Surrogate-model predictions

interface between Bi(0001) and LaGaO3(010) (orthorhombic perovskite type)
functional: surrogate r²SCAN+rVV10
remark: this method failed a lab check: a work of adhesion's change between two substrates
interfacial work of separation: 1 J/m2